crystal  symmetry  system  method  remark  ionization potential (IP) [eV]
GdOF  R-3m  (10-11) surface, from the bulk band edges  ML-HSE  -  7.86
(001)-oriented IrNd2O5 surface  I4/m  from the bulk band edges  ML-r²SCAN  4f levels left out  4.66
Ag2SrF4  I4/mmm  (114) surface, from the bulk band edges  ML-r²SCAN  -  5.86
(10-11)-oriented SnTi15S32 surface  R-3  from the bulk band edges  ML-r²SCAN  -  6.05